Estimates for ideal, clean interfaces

1. OsAl₂(001) on top of TlInTe₂(211): surrogate r2SCAN+rVV10 work of separation 1.07 J/m^2
2. TiN(100) on top of BaPd(010): surrogate r2SCAN+rVV10 work of separation 0.78 J/m^2
3. TiH₂(112) on top of HfRu(100): surrogate r2SCAN+rVV10 work of separation 3.36 J/m^2
4. W(110) on W5Si3(101) (W5Si3 structure): surrogate r2SCAN+rVV10 (remark: this method has passed no lab check, and failed one on pairs that react) work of separation 4.97 J/m^2
5. Th(110) on top of ferroelectric orthorhombic ZrO₂(100): surrogate r2SCAN+rVV10 (remark: this method failed a lab check: work of separation) work of separation 1.53 J/m^2
6. NiAl(110) on top of ZnGa₂O₄(100): surrogate r2SCAN+rVV10 (remark: this method failed a lab check: work of separation) work of separation 1.82 J/m^2
7. NiSi₂(110) on top of HfB₂(0001): surrogate r2SCAN+rVV10 work of separation 4.43 J/m^2
8. Li(110)/Nb₂C(011̄1) (anti-CdI2 structure) interface: surrogate r2SCAN+rVV10 (remark: this method has passed no lab check, and failed one on pairs that react) work of separation 1.98 J/m^2